{"compound": "amorphous AlSiBGaOx (Al:Si:B:Ga = 54:28:11:7)", "method": "ML-r2SCAN+rVV10", "remark": "a learned potential made the glass", "mean cationic coordination number ⟨CN⟩": 4.20}
{"compound": "tetragonal NiPdRhZn", "space_group": "I-4m2, No. 119", "method": "ML-DFT-r2SCAN", "magnetic moment [μB per atom]": 0.424}
{"compound": "triclinic C13H10F3NO2", "space_group": "P-1, No. 2", "method": "ML-r2SCAN + spin-orbit coupling", "valence-band spin splitting [meV]": 0.00}
{"compound": "trigonal Ga2CIr9", "space_group": "P3m1, No. 156", "method": "ML-DFT-r2SCAN", "√⟨v_F²⟩ [×10⁵ m/s]": 3.49}
{"compound": "AlB2-type YSi2 (10-10) on top of P2O5 (100)", "method": "ML-r2SCAN+rVV10", "interface dipole potential [eV]": 0.43}
{"compound": "monoclinic Ba6Ca2NbGa16Bi12Ru3", "space_group": "P2/m, No. 10", "method": "ML-DFT-r2SCAN", "lowest of the three principal unscreened plasma energies [eV]": 0.80}
{"compound": "Im-3m K(110) on Im-3m W(110), fit 3", "method": "ML-r2SCAN+rVV10", "minimum interfacial distance [Å]": 3.29}
{"compound": "orthorhombic NiCrTiSe4", "space_group": "Imma, No. 74", "method": "ML-DFT-r2SCAN", "ρλ along the worst axis [×10⁻¹⁶ Ω m²]": 97}
{"compound": "Sc4TiO4Se4", "space_group": "P21/m", "method": "ML-r2SCAN shifted to the HSE06 gap", "long-wavelength limit of the optical refractive index n∞": 2.94}
{"compound": "La15Ta2Zn9Ag6Pt10Rh3", "space_group": "P-62m", "method": "ML-DFT-r2SCAN", "longitudinal sound velocity [km s⁻¹]": 3.59}
{"compound": "orthorhombic Sr2MgN2", "space_group": "Cmc21, No. 36", "system": "at 300 K", "method": "ML-DFT-r2SCAN", "cutoff frequency for 90% of the phonon heat transport [1/cm]": 186}
{"compound": "CaVRuP2", "space_group": "I-4m2", "method": "ML-DFT-r2SCAN", "Debye-averaged speed of sound [km s⁻¹]": 3.39}
{"compound": "MgZn4Fe4", "space_group": "I4/mmm", "method": "ML-DFT-r2SCAN", "imaginary part of the interband dielectric function at 5 eV": 6.89}
{"compound": "monoclinic Y2Ge4O11", "space_group": "C2/c, No. 15", "method": "ML-r2SCAN shifted to the HSE06 gap", "real refractive index (589 nm)": 1.82}
{"compound": "orthorhombic KBiTiVO6", "space_group": "Pma2, No. 28", "method": "ML-r2SCAN + spin-orbit coupling", "coefficient α of the linear-in-k spin splitting in the conduction band [eV Å]": 0.1459}
{"compound": "orthorhombic Si2Sb2Se6S", "space_group": "P222, No. 16", "method": "ML-r2SCAN+D4", "Young's modulus (Y) [GPa]": 26.5}
{"compound": "LaPtGe3", "space_group": "Cmmm", "method": "ML-DFT-r2SCAN", "optical dielectric constant (imaginary part, 633 nm)": 19.4}
{"compound": "orthorhombic Sc6NiIr5", "space_group": "Cmmm, No. 65", "method": "ML-DFT-r2SCAN", "D_calc [g/cm3]": 10.8}
{"compound": "monoclinic Mo2NiPt8", "space_group": "C2/m, No. 12", "method": "ML-DFT-r2SCAN", "√⟨v_F²⟩ [×10⁵ m/s]": 2.54}
{"compound": "tetragonal Sn2Rh3Zn", "space_group": "P4/mmm, No. 123", "method": "ML-DFT-r2SCAN", "maximum plasma energy ħω_p [eV]": 5.29}
{"compound": "amorphous Ca51Ta31Ir18 oxide", "method": "ML-r2SCAN with HSE06's shift", "remark": "a learned potential made the glass; this method failed a lab check", "optical constant n at 633 nm": 1.970}
{"compound": "tetragonal MgInGaS4", "space_group": "I-4, No. 82", "method": "ML-DFT-HSE06", "predicted smallest direct gap [eV]": 3.45}
{"compound": "monoclinic Dy2NiP4Pd", "space_group": "Pm, No. 6", "method": "ML-DFT-r2SCAN", "imaginary part of the interband dielectric function at 0.5 eV": 31.5}
{"compound": "Fe3Ni4Pd", "space_group": "Pmma", "method": "ML-DFT-r2SCAN", "bulk resistivity × electron mean free path [×10⁻¹⁶ Ω m²]": 11.4}
{"compound": "SrCa3Ru2O8", "space_group": "Iba2", "method": "ML-DFT-r2SCAN", "electronic density of states at the Fermi level N(EF) [per eV per atom]": 0.177}
{"compound": "hexagonal TiCoGa", "space_group": "P63/mmc, No. 194", "method": "ML-DFT-r2SCAN", "plasmonic quality factor −ε1/ε2 at 633 nm": 0.04}
{"compound": "monoclinic VZn11Mo", "space_group": "Pm, No. 6", "method": "ML-DFT-r2SCAN", "charge-current spin polarization Pj [%]": 1}
{"compound": "TaIr3 (110) on top of Fe2B (101)", "method": "ML-r2SCAN+rVV10", "ΔΦ (TaIr3 relative to Fe2B) [eV]": 0.40}
{"compound": "monoclinic Ni2TiTe3", "space_group": "P21/m, No. 11", "method": "ML-r2SCAN+rVV10", "width of the energy range where the principal components of Re ε differ in sign [eV]": 0.001}
{"compound": "triclinic BiTaO4(001) slab", "space_group": "P-1, No. 2", "method": "ML-DFT-r2SCAN", "predicted band gap energy at the crystal face [eV]": 3.33}
{"compound": "monoclinic CsHfO2F", "space_group": "P21/m, No. 11", "system": "native O interstitial (O_i), in the growth that favours it most", "method": "ML-r2SCAN with HSE06 band edges", "remark": "further charges may be stable", "defect formation energy ΔHD,q (q = 0, EF = EV) [eV]": 1.85}
{"compound": "CsSe3S3", "space_group": "C2/c", "method": "ML-r2SCAN+rVV10", "stiffness matrix element C11 [GPa]": 20}